Machine-learning estimates, not calculations

polar orthorhombic HfO2, Va_Hf-mediated As_Hf diffusion, triply negative by surrogate r2SCAN meta-GGA → migration barrier 2.99 eV
Si2N2O [Cmc21], C migration by the vacancy mechanism, orthorhombic, on N's site, paired with a vacancy of N, charge 0 by estimated r2SCAN meta-GGA → migration barrier 4.6 eV
bixbyite In2O3, H diffusing interstitially, singly positive by ML-estimated HSE06 hybrid DFT → migration barrier 0.79 eV
zinc blende ZnS, Sb diffusing interstitially, triply positive by ML-predicted HSE06 hybrid DFT → migration barrier 1.36 eV
zircon-type ZrSiO4, S diffusing interstitially, net charge 0 by ML-HSE06 hybrid DFT → migration barrier 0.44 eV
InP [F-43m], W migration by the vacancy mechanism, zinc-blende, on In's site, paired with a vacancy of In, charge 0 by ML-r2SCAN meta-GGA → migration barrier 2.24 eV
GaP, Mn diffusing interstitially, doubly positive by ML-HSE06 hybrid DFT → migration barrier 0.92 eV
hexagonal La2O3, Va_O-mediated As_O diffusion, singly positive by ML-HSE06 hybrid DFT → migration barrier 1.89 eV